formula	space group	functional	result
tetragonal Ca$_3$Sn$_6$BiSb$_2$	I4mm, no. 107	ML-DFT (r2SCAN)	perceptual lightness L* 87
monoclinic In$_3$LaAu	C2/m, no. 12	ML-DFT (r2SCAN)	imaginary dielectric function ε$_2$ (interband only) at 5 eV 5.5
orthorhombic BaEuAgSb$_2$	Cmc2$_1$, no. 36	ML-r2SCAN+rVV10	atomization energy per atom 3.7 eV atom⁻¹
Ni3MnFe8O16	P-4m2	ML-r2SCAN+U shifted to the HSE06 gap	long-wavelength birefringence 0.016
Sc5Zr	Cm	ML-DFT (r2SCAN)	mean interband ε″ (800–2500 nm) 31
orthorhombic C$_5$H$_{11}$NNiO$_7$S	Cmm2, no. 35	ML-r2SCAN+rVV10	density-of-states mass m$_d$* for holes 8 m_0
triclinic La$_4$Co$_2$Mo$_2$N$_7$	P-1, no. 2	ML-DFT (r2SCAN)	site magnetic moment (max.) 1.7 μ_B
AgRu(VO4)2	C2/m	ML-DFT (r2SCAN)	d(log moment)/d(log volume) 0.1